Machine-learning estimates, not calculations

Pd migration by the interstitial mechanism in La2O3 (P-3m1) (hexagonal, charge +1) was studied in ML-predicted r2SCAN, where its migration barrier equals 0.71 eV.
Zr_i migration in rhombohedral YOF (charge state +2) was studied in surrogate r2SCAN, where its migration barrier equals 1.82 eV.